Rough figures, taken from calculations and perturbed at random

Compound & Symmetry & System & Functional & Remark & Result \\
\hline
diamond & - & Mg_C substitution paired with Mg substituting for C & approximate HSE06 & - & binding energy of the neutral pair 2.74 eV \\
β-Ga2O3 & - & nearest-neighbor pair of fluorine on the oxygen site and carbon replacing an oxygen atom & approximate HSE06 & C_O–F_O(+5) may not be converged; the host may rearrange around C_O–F_O(+3) & (+5/+3) level measured from the valence band maximum 1.64 eV \\
monoclinic ZrO2 & - & one Ge atom in place of a host Zr atom in the first coordination shell of the Ga-on-Zr substitution & approximate HSE06 & - & transition level above valence band (0/-1) 0.51 eV \\
cubic BN & - & C in place of one B atom next to C replacing a B atom & approximate HSE06 & - & binding energy (positive if they attract) (C_B(0) + C_B(+1) → C_B–C_B(+1)) 0.5 eV \\
HfO2 & Pca21 & Nb on the Hf site paired with a Hf vacancy [-3], polar orthorhombic & approximate r2SCAN & The r2SCAN search in the smaller supercell gave a path whose top lies 0.3 eV above this path's highest saddle in that same cell & rate-limiting migration barrier (along [0 0 1]) 2.63 eV \\
HfSiO4 & - & interstitial Cl atoms in the -1 charge state, zircon-type & approximate r2SCAN & In r2SCAN a form with the displaced host atom further from the guest, or the host further rearranged, lies up to 0.6 eV below the lowest compact form & migration barrier (along [0 0 1]) 0.3 eV \\
sinoite (Si2N2O) & - & N vacancy beside a B_Si substitution & approximate HSE06 & B_Si–v_N(+2) can rearrange into a lower defect; B_Si–v_N can rearrange into a lower defect & ε(+2/0) referenced to the valence band edge 0.86 eV \\
4H-SiC & P63mc & arsenic replacing a silicon atom next to a B_C substitution & approximate HSE06 & - & binding energy at E_F = the conduction band's bottom 1.12 eV \\
wurtzite GaN & - & complex of As replacing a N atom and Mn replacing a Ga atom & approximate HSE06 & - & binding energy of the pair in charge state +2 1.04 eV \\
α-Al2O3 & - & O monovacancy with the Cl-on-O substitution as its nearest neighbour & approximate HSE06 & the host may rearrange around Cl_O–v_O(-1); the host may rearrange around Cl_O(-1) & energy lowering upon pairing, Cl_O(-1) + v_O(0) → Cl_O–v_O(-1) 2.19 eV \\
rutile SnO2 & P42/mnm & nearest-neighbor pair of a Zn_Sn substitution and substitutional Zn on the Sn sublattice & approximate HSE06 & Zn_Sn–Zn_Sn(-4) may not be converged & E(-3/-4) − E_VBM 2.62 eV \\
Hf0.5Zr0.5O2 in hafnia's polar orthorhombic form, with Hf and Zr in alternate (001) planes & - & C_O substitution paired with Ti at a Hf site & approximate HSE06 & the host may rearrange around C_O–Ti_Hf(+6); C_O–Ti_Hf(+6) may not be converged; the host may rearrange around C_O(+6); C_O(+6) may not be converged; the host may rearrange around Ti_Hf(+2) & binding energy for E_F pinned at the host's own trapped hole's level 1.03 eV \\
rhombohedral YOF & - & Ti_Y bound to a nearest-neighbour Y vacancy [-2] & approximate r2SCAN & In r2SCAN the search met a form with two or more host atoms on other elements' sites, 2.3 eV under the path's top; The lowest form's or the saddle's largest moves, in the smaller cell and then in HSE06, add up to over 0.8 Å, so HSE06's value is less sure & long-range migration barrier (within the (0 0 1) plane) 4.06 eV \\
diamond cubic Si & Fd-3m & Sb_Si-C_i pair & approximate HSE06 & - & transition level above valence band (+2/+1) -0.12 eV \\
rhombohedral LiTaO3 & - & Si interstitial with charge +2 & approximate r2SCAN & - & energy barrier for diffusion (excluding formation) (in all three dimensions) 3.01 eV \\
beta-Si3N4 & P63/m & interstitial H atom immediately neighbouring the Si monovacancy & approximate HSE06 & v_Si(-4) may not be converged; v_Si can rearrange into a lower defect & binding energy (positive if they attract) (v_Si(-4) + H_i(+1) → v_Si–H_i(-3)) 4.78 eV \\
zinc-blende GaAs & - & missing gallium atom beside tellurium replacing an arsenic atom & approximate HSE06 & v_Ga can rearrange into a lower defect & fixed-charge binding energy for Te_As(+1) + v_Ga(-2) → Te_As–v_Ga(-1) 1.18 eV \\
Ru & - & interstitial B atoms, hcp & approximate r2SCAN & - & kinetic barrier to long-range diffusion (along [0 0 1]) 1.75 eV \\
wurtzite ZnO & P63mc & N occupying one O site and S occupying one O site on neighbouring sites & approximate HSE06 & N_O–S_O(+4) may not be converged; N_O–S_O can rearrange into a lower defect & location of ε(+4/+3) above the valence band edge -0.4 eV \\
InGaZnO4 & P2/m & first-neighbour pair formed by substitutional Li on the Zn site and N on the O sublattice, an ordered alloy & approximate HSE06 & - & stabilization energy of the pair in Li_Zn(-1) + N_O(0) → Li_Zn–N_O(-1) 0.32 eV \\
hexagonal La2O3 & - & single N atom replacing O paired with a vacancy left by a missing O atom at nearest-neighbour distance & approximate HSE06 & N_O–v_O(+7) has rearranged away from the named sites; N_O–v_O(+7) may not be converged; the host may rearrange around N_O(+5); N_O(+5) may not be converged; a level of N_O–v_O may be missing & pair binding energy (N_O(+5) + v_O(+2) → N_O–v_O(+7)) -0.74 eV \\
SnO & - & Ag in interstitial configuration in charge state +1, tetragonal & approximate r2SCAN & - & migration energy (within the (0 0 1) plane) 0.3 eV \\
zinc-blende GaSb & - & Ga monovacancy as a nearest neighbour of Te occupying one Sb site & approximate HSE06 & - & energy of the -1/-2 transition below the conduction band bottom 0.17 eV \\
bixbyite Sc2O3 & - & N on O's site next to Zr on Sc's site & approximate HSE06 & - & defect-pair binding energy for N_O(-1) + Zr_Sc(-1) → N_O–Zr_Sc(-2) 0.19 eV \\